Surrogate-model predictions

Zr5Al3C(10-11) [P63/mcm]/CaCl2(110) [Pnnm]
functional: ML-predicted r2SCAN+rVV10
remark: this method failed a lab check: work of separation
work of separation W_sep: 0.84 J m⁻²

Pm-3m ZrRu(100) on Im-3m Li(100)
functional: ML-predicted r2SCAN+rVV10
work of separation W_sep: 2.53 J m⁻²

Pd(100) [Fm-3m]/ScTe(10-11) [P63/mmc]
functional: ML-predicted r2SCAN+rVV10
work of separation W_sep: 3.78 J m⁻²

CsPbBr3(100) [Pm-3m]/KErS2(0001) [R-3m]
functional: ML-predicted r2SCAN+rVV10
work of separation W_sep: 0.35 J m⁻²

In(001) [I4/mmm]/MoSi2(001) [I4/mmm]
functional: ML-predicted r2SCAN+rVV10
work of separation W_sep: 1.51 J m⁻²

Au(110) [Fm-3m]/ThNi2(0001) [P6/mmm]
functional: ML-predicted r2SCAN+rVV10
work of separation W_sep: 3.12 J m⁻²

P63/mmc Ti2AlN(0001) on P63/mmc Mo2GaC(0001)
functional: ML-predicted r2SCAN+rVV10
work of separation W_sep: 6.16 J m⁻²

In(101) [I4/mmm]/LiF(100) [Fm-3m]
functional: ML-predicted r2SCAN+rVV10
remark: this method failed a lab check: work of separation
work of separation W_sep: 0.26 J m⁻²

Cr2AlC(0001) [P63/mmc]/MnPd(001) [P4/mmm]
functional: ML-predicted r2SCAN+rVV10
work of separation W_sep: 4.75 J m⁻²

Fd-3m LiGa(111) on P63/mmc Ru(0001)
functional: ML-predicted r2SCAN+rVV10
work of separation W_sep: 2.64 J m⁻²

Ta(110) on YAlO3(010) (orthorhombic perovskite structure)
functional: ML-predicted r2SCAN+rVV10
remark: this method failed a lab check: a work of adhesion's change between two substrates
work of separation W_sep: 2.85 J m⁻²

Pm-3m YZn(111) on Fd-3m Pd13Te3(111)
functional: ML-predicted r2SCAN+rVV10
work of separation W_sep: 4.24 J m⁻²

TiN(001) bonded to Nb2O5(100) (B-type pentoxide type)
functional: ML-predicted r2SCAN+rVV10
remark: this method failed a lab check: a work of adhesion's change between two substrates
work of separation W_sep: 1.58 J m⁻²

C2/m TaAs2(10-1) on Fm-3m Co(111)
functional: ML-predicted r2SCAN+rVV10
work of separation W_sep: 2.52 J m⁻²

Ag2BaSnSe4(001) [I222]/MoO3(100) [Pnma]
functional: ML-predicted r2SCAN+rVV10
work of separation W_sep: 0.31 J m⁻²

Pm-3m LaZn(111) on R-3c Ti2O3(11-20)
functional: ML-predicted r2SCAN+rVV10
work of separation W_sep: 1.57 J m⁻²